Rough figures, taken from calculations and perturbed at random.

The entry for interstitial Cl (Cl_i) diffusion in bulk 2H-WS2 (singly negative) (remark: r2SCAN's barrier changed by -0.32 eV from the smaller supercell to the larger, so it may not be converged in the cell's size) records the approximate HSE06 Em in the (0 0 1) plane as 1.54 eV.
When Pm-3m TmMg(110) on Pm-3n Cr3Si(110) is treated with approximate r²SCAN+rVV10, the work of separation per unit area is 3.62 J/m^2.
If you need the ΔSBH for electrons for substitutional As at the Ge site with 6 Ti and 1 Si neighbours (site 6) in the amorphous layer of the a-Ti0.62(Si,Ge)0.38/Si0.5Ge0.5 contact (sample 2), approximate r²SCAN (VASP, unrelaxed) gives -0.02 eV.
Question: For Hf on Ge's site next to interstitial H in α-quartz GeO2 (P3121), what is the complex binding energy (> 0 is attractive) for neutral defects in approximate HSE06? Answer: about -0.17 eV.
Approximate r2SCAN (0/+) defect level above the top of the valence band for a Sn–O defect pair (SnC–OC) in diamond (C): 1.6 eV.
What does approximate r2SCAN give for the lowest total energy found for defects 5.68 Å apart minus that of the nearest pair in the +2 charge state of P on Ge's site next to P on Ge's site in diamond-cubic Ge (Fd-3m)? about -0.39 eV.
In the case of Pnnm RuP2(010) with a P63/m LaBr3(10-10) overlayer, the work of separation per unit area from approximate r²SCAN+rVV10 is 0.1 J/m^2.
The complex binding energy (> 0 is attractive) for neutral defects that approximate HSE06 assigns to a vacancy–Al defect pair (VO–AlSi) in sinoite (Si2N2O) is about 1.87 eV.
Approximate HSE06 predicts the metastable donor ionization energy (0/+) for Se on P's site next to interstitial H in zinc-blende InP (F-43m) to be about 1.29 eV.
According to approximate HSE06, the complex binding energy (> 0 is attractive) for F_S^{+} + F_S^{+} ⇌ (F_S-F_S)^{2+} for a F–F defect pair (FS–FS) in molybdenite (MoS2) (P63/mmc) (remark: F_S–F_S(+2) has its parts in two layers) equals about -0.3 eV.
Approximate HSE06 puts the complex binding energy (> 0 is attractive) for neutral defects for Sn on In's site next to Te on As's site in CuAu-I ordered InGaAs2 (P-4m2, an ordered alloy) at about -0.87 eV.
Evaluating the Em in the (0 0 1) plane for interstitial Ru (Ru_i) diffusion in rutile TiO2 (net charge +4, unpaired electrons: 2) (remark: r2SCAN's barrier changed by -0.53 eV from the smaller supercell to the larger, so it may not be converged in the cell's size) with approximate r2SCAN gives 2.1 eV.
In approximate HSE06, the donor ionization energy (0/+) associated with a Li–Li defect pair (LiZn–LiZn) in InGaZnO4 (P2/m, long-range-ordered alloy) (remark: the host may rearrange around Li_Zn–Li_Zn(+1); a lower state of Li_Zn–Li_Zn(+1) may be missing; the host may rearrange around Li_Zn–Li_Zn(0)) is 2.72 eV.
For As on C's site next to Si on C's site in C (Fd-3m), the approximate HSE06 complex binding energy (> 0 is attractive) for neutral defects is about -1.95 eV.
Approximate HSE06 puts the metastable (4−/3−) defect level below the bottom of the conduction band for a W–C defect pair (WHf–CO) in ordered Hf0.5Zr0.5O2 (Pc, long-range-ordered alloy) (remark: some electrons of C_O–W_Hf(-4) may be the host's own) at 0.34 eV.
For F-43m TiCoSb(110) on I-42d CuGaSe2(101), the approximate r²SCAN+rVV10 with HSE06 band edges CBM of TiCoSb relative to CuGaSe2 is about 0.2 eV.
Note that the approximate r2SCAN metastable (0/+) defect level above the top of the valence band for a vacancy of Ti next to interstitial H in rutile TiO2 (P42/mnm) (remark: sensitive to the host's soft mode; the host may rearrange around v_Ti–H_i(+1); the host may rearrange around v_Ti–H_i(0)) is about 0.76 eV.
